# Approximate values from a learned model for known or invented materials (not calculations)

compound, space group, method, predicted band gap E_g [eV]
KCdBr₂Cl, "P2₁/m, monoclinic", ML-HSE06, 4.39
La3AlO3, C2/m, ML-HSE06, 0.00
ScSiTe2, R3m, ML-HSE06, 0.00
BaNa₆Sn₂Se₄O₄, "P1̄, triclinic", ML-HSE06, 2.94
SrBi₂O₄, "C2/m, monoclinic", ML-HSE06+D3, 3.67
Cu₄Co₂O₅, "Pc, monoclinic", ML-HSE06, 1.37
Rb₃Cu₂Br₂F₅, "I4/mmm, tetragonal", ML-HSE06, 1.72
LuTa₃O₉, "Pnma, orthorhombic", ML-HSE06, 4.51
NaBe₆N₇, "P1, triclinic", ML-HSE06, 3.26
Cd₂SnGeP₄, "Pbcn, orthorhombic", ML-HSE06 with spin-orbit coupling, 1.18
Cd₃Cu₂Bi₄IrO₁₄, "P2₁/c, monoclinic", ML-HSE06, 1.33
LiRbTe, "F4̄3m, cubic", ML-HSEsol, 3.00
Zr5Al5Si3NO22, P21, ML-GW (G0W0 from r²SCAN), 5.86
RbUH₂Br₈, "P1̄, triclinic", ML-HSE06, 2.95
Pd2Se, C2/m, ML-HSE06, 0.00
GeSb₄Se₄, "P3m1, trigonal", ML-HSE06, 0.00